Task: estimate the ML model of the study of adsorption in HSE06+D4 (starting from r²SCAN's structures) result for a (100) slab of triclinic Ga2Al5BiO12 (P-1).
Answer: H adsorption energy (HSE06+D4) 1.2 eV